Machine-learning estimates, not calculations

Compound  Method  Remark  Work of separation [J/m²]
rhombohedral Ga2O3(0001) on cubic GaSb(100)  ML-predicted r²SCAN+rVV10  -  1
bcc Li(110) on monoclinic CoGe(001)  ML-predicted r²SCAN+rVV10  -  2.4
C2/m Al2O3(100) on F-43m YNiBi(100)  ML-predicted r²SCAN+rVV10  -  0.7
fcc Au(100) on pyrite-type PtAs2(110)  ML-predicted r²SCAN+rVV10  this method failed a lab check: work of separation  2